Estimates for ideal, clean interfaces

{"compound": "Fd-3m ZrW₂(111) deposited on Pm-3m NiAl(111)", "method": "surrogate r2SCAN+rVV10", "work of separation [J m-2]": 4.68}
{"compound": "Fm-3m Th(100) on I4/mcm CuAl2(110)", "method": "surrogate r2SCAN+rVV10", "work of separation [J m-2]": 2.58}
{"compound": "Fm-3m Pt(100) deposited on P-4m2 InGaP₂(112) [zincblende (110)]", "method": "surrogate r2SCAN+rVV10", "remark": "this method failed a lab check: work of separation", "work of separation [J m-2]": 3.5}
{"compound": "Pna21 MgGeN2(010) on R-3c InF3(01-12)", "method": "surrogate r2SCAN+rVV10", "work of separation [J m-2]": 2.13}
{"compound": "P6/mmm ScB2(0001) on Pm-3m YPt3(110)", "method": "surrogate r2SCAN+rVV10", "work of separation [J m-2]": 5.04}
{"compound": "Pm-3m LuPd(100) deposited on R-3c LaAlO₃(01-12)", "method": "surrogate r2SCAN+rVV10", "remark": "this method failed a lab check: work of separation", "work of separation [J m-2]": 1.67}
{"compound": "I41/a SrZnF4(112) on P-31m SrSb2O6(10-11)", "method": "surrogate r2SCAN+rVV10", "work of separation [J m-2]": 1.37}
{"compound": "Cmc21 MoP2(111) on R-3m PtCoO2(0001)", "method": "surrogate r2SCAN+rVV10", "work of separation [J m-2]": 5.02}
{"compound": "Pnma HfSi(001) deposited on F-43m ZnS(111)B", "method": "surrogate r2SCAN+rVV10", "remark": "this method failed a lab check: work of separation", "work of separation [J m-2]": 1.63}
{"compound": "R-3m PtCoO₂(01-12) deposited on P-31m Ta₂N(10-10)", "method": "surrogate r2SCAN+rVV10", "work of separation [J m-2]": 3.3}
{"compound": "Pm-3n Nb₃Sn(111) deposited on Fm-3m PrH₂(111)", "method": "surrogate r2SCAN+rVV10", "work of separation [J m-2]": 2.16}
{"compound": "C2/m Y₂Si₂O₇(110) deposited on P-3m1 Pr₂O₃(0001)", "method": "surrogate r2SCAN+rVV10", "work of separation [J m-2]": 1.68}
{"compound": "P6₃mc CdS(11-20) deposited on Ibam Ba₂ZnBi₂(010)", "method": "surrogate r2SCAN+rVV10", "work of separation [J m-2]": 0.91}
{"compound": "Pm-3m HfRu(100) deposited on I4/mmm TiH₂(101)", "method": "surrogate r2SCAN+rVV10", "work of separation [J m-2]": 3.52}
{"compound": "Pnma Ru₂Si(001) deposited on Pnnm FeAs₂(001)", "method": "surrogate r2SCAN+rVV10", "remark": "this method failed a lab check: work of separation", "work of separation [J m-2]": 3.25}
{"compound": "P6₃/mmc Nb₄AlC₃(0001) deposited on P6₃/mmc Tm(0001)", "method": "surrogate r2SCAN+rVV10", "work of separation [J m-2]": 3.48}
{"compound": "P4₂/mnm IrO₂(100) deposited on P6₃/mmc V₂GaC(0001)", "method": "surrogate r2SCAN+rVV10", "work of separation [J m-2]": 5.79}
{"compound": "P6₃/mmc Cr₂AlC(10-10) deposited on F-43m GaN(110)", "method": "surrogate r2SCAN+rVV10", "remark": "this method failed a lab check: work of separation", "work of separation [J m-2]": 1.53}
{"compound": "Fm-3m Al(111) on I4/mcm TlInTe2(100)", "method": "surrogate r2SCAN+rVV10", "remark": "this method failed a lab check: work of separation", "work of separation [J m-2]": 0.38}
{"compound": "Fd-3m TiW(111) [bcc (111)] deposited on P6/mmm LaCu₂(10-10)", "method": "surrogate r2SCAN+rVV10", "work of separation [J m-2]": 4.18}
{"compound": "Pm-3m FeCo(110) on P63/mmc Re(0001)", "method": "surrogate r2SCAN+rVV10", "work of separation [J m-2]": 4.86}
{"compound": "R-3 MgPdF₆(01-12) deposited on Cmc2₁ Si₂N₂O(100)", "method": "surrogate r2SCAN+rVV10", "work of separation [J m-2]": 2.51}
{"compound": "Fm-3m Au(111) deposited on P-42₁c Pd₄Se(110)", "method": "surrogate r2SCAN+rVV10", "work of separation [J m-2]": 2.68}
{"compound": "Pm-3m YbIn(110) deposited on P4₂/mnm TaO₂(100)", "method": "surrogate r2SCAN+rVV10", "work of separation [J m-2]": 1.3}
{"compound": "I4/m Zr₅Te₄(110) deposited on Fd-3m TiW(110) [bcc (110)]", "method": "surrogate r2SCAN+rVV10", "work of separation [J m-2]": 2.18}
{"compound": "P4/mmm NbIr(100) deposited on Fm-3m VH₂(110)", "method": "surrogate r2SCAN+rVV10", "work of separation [J m-2]": 3.71}
{"compound": "Cmcm CrB(010) deposited on I4/m Ti₄O₅(001)", "method": "surrogate r2SCAN+rVV10", "work of separation [J m-2]": 2.98}
{"compound": "P-4m2 InGaAs₂(112) [zincblende (110)] deposited on F-43m ZnSe(110)", "method": "surrogate r2SCAN+rVV10", "work of separation [J m-2]": 1.24}
{"compound": "I4/m Ti₄O₅(101) deposited on R-3m RbHoO₂(10-14)", "method": "surrogate r2SCAN+rVV10", "remark": "this method failed a lab check: work of separation", "work of separation [J m-2]": 2.23}
{"compound": "I4/mmm Pt2Si(112) on Pnnm PtGe2(010)", "method": "surrogate r2SCAN+rVV10", "work of separation [J m-2]": 2.41}
{"compound": "P6₃/mmc Os(10-11) deposited on P6₃/mmc BaAgP(10-12)", "method": "surrogate r2SCAN+rVV10", "remark": "this method failed a lab check: work of separation", "work of separation [J m-2]": 2.62}
{"compound": "Fd-3m YNi₂(100) deposited on Im-3m Fe(110)", "method": "surrogate r2SCAN+rVV10", "work of separation [J m-2]": 3.55}